Estimates for ideal, clean interfaces

Q: What does ML-predicted r²SCAN+rVV10 give for Co(0001) on ZnAl2O4(001) (spinel structure) (remark: this method failed a lab check: a work of adhesion's change between two substrates)?
A: The work of separation is 1.3 J/m².

Q: What does ML-predicted r²SCAN+rVV10 give for F-43m ZnTe(110) on P63/mmc LaSeF(10-10)?
A: The work of separation is 0.3 J/m².